ML-DFT-r2SCAN predicts that Zr4V4Ge3Au [I4/mmm] has a single-crystal elastic constant C11 of 213 GPa.

ML-r2SCAN+rVV10 predicts that La5ThW2O13Cl5 [P-1] has a single-crystal elastic constant C11 of 171 GPa.

ML-DFT-r2SCAN gives ZrTi5Mn4 [P4/mmm] a single-crystal elastic constant C11 of 162 GPa.

ML-DFT-r2SCAN predicts that Zr12In4Sb3N11 [Cm] has a single-crystal elastic constant C11 of 235 GPa.

ML-r2SCAN+rVV10 predicts that Sr2LaZnN [P4/mmm] has a single-crystal elastic constant C11 of 84 GPa.

ML-DFT-r2SCAN predicts that NaCa2ReO6 [P21/c] has a single-crystal elastic constant C11 of 169 GPa.

ML-DFT-r2SCAN predicts that DySc18Si6Sb3Se10 [C2/m] has a single-crystal elastic constant C11 of 151 GPa.

ML-DFT-r2SCAN gives Mn8Cu4O9 [Cmcm] a single-crystal elastic constant C11 of 189 GPa.

ML-r2SCAN+rVV10 gives Ba6Sn8Ir3 [Cmcm] a single-crystal elastic constant C11 of 80 GPa.

ML-DFT-r2SCAN gives MgScAlSe4 [Imma] a single-crystal elastic constant C11 of 117 GPa.

ML-r2SCAN+rVV10 predicts that TlAgPuO3 [Iba2] has a single-crystal elastic constant C11 of 112 GPa.

ML-DFT-r2SCAN predicts that Ba2Li2V4Cd2Ge2O19 [P-1] has a single-crystal elastic constant C11 of 114 GPa.

ML-DFT-r2SCAN predicts that NbVRh4 [F-43m] has a single-crystal elastic constant C11 of 368 GPa.

ML-DFT-r2SCAN gives Ta3Nb2W [Imma] a single-crystal elastic constant C11 of 286 GPa.

ML-DFT-r2SCAN predicts that SrPtAl2 [Cmcm] has a single-crystal elastic constant C11 of 133 GPa.

ML-r2SCAN+rVV10 predicts that H26C40OF4 [P2] has a single-crystal elastic constant C11 of 36 GPa.

ML-DFT-r2SCAN predicts that Ti2IrPb2 [I4/mmm] has a single-crystal elastic constant C11 of 136 GPa.

ML-r2SCAN+rVV10 predicts that Hf3Bi2 [R-3c] has a single-crystal elastic constant C11 of 149 GPa.

ML-DFT-r2SCAN predicts that YZn3Fe2O6F3 [Pmma] has a single-crystal elastic constant C11 of 270 GPa.

ML-r2SCAN+U gives Co2ScO4 [Imma] a single-crystal elastic constant C11 of 271 GPa.

ML-r2SCAN+rVV10 predicts that ordered Na1.25Li3.75AgSb2 [P-4m2] has a single-crystal elastic constant C11 of 78 GPa.

ML-DFT-r2SCAN predicts that DyPdSn [P4/mbm] has a single-crystal elastic constant C11 of 156 GPa.

ML-DFT-r2SCAN gives Zr3Fe4Al [I4mm] a single-crystal elastic constant C11 of 203 GPa.

ML-r2SCAN+rVV10 predicts that Ca5Bi3O [I4/mcm] has a single-crystal elastic constant C11 of 78 GPa.

ML-DFT-r2SCAN predicts that Zr2IrP3 [P63/mmc] has a single-crystal elastic constant C11 of 251 GPa.

ML-DFT-r2SCAN predicts that Ba2Al2Cu2Ti2O11 [C2] has a single-crystal elastic constant C11 of 214 GPa.

ML-DFT-r2SCAN gives Ba2NiCuAl4 [Amm2] a single-crystal elastic constant C11 of 112 GPa.

ML-DFT-r2SCAN gives Sr2Mg4Al2GaSi2 [P3m1] a single-crystal elastic constant C11 of 101 GPa.

ML-DFT-r2SCAN predicts that Ni12Zn9Sn2Ge [P-3m1] has a single-crystal elastic constant C11 of 263 GPa.

ML-r2SCAN+rVV10 and r2SCAN predicts that KMgBr3 [P3121] has a single-crystal elastic constant C11 of 38 GPa.

ML-DFT-r2SCAN gives ZrSiAl [Pnma] a single-crystal elastic constant C11 of 217 GPa.

ML-DFT-r2SCAN predicts that ScZrTe [P4/nmm] has a single-crystal elastic constant C11 of 111 GPa.